Properties predicted by machine learning for possibly hypothetical materials (not calculations).

ML-r2SCAN run on ordered CdSe0.75Te0.25 (space group R3m) finished: hole polaron binding = 23.1 meV